Surrogate-model predictions

P-31m Ta2N(11-2-1) on Pm-3m PrHg(111)
functional: ML-r2SCAN+rVV10
W_sep: 2.5 J/m2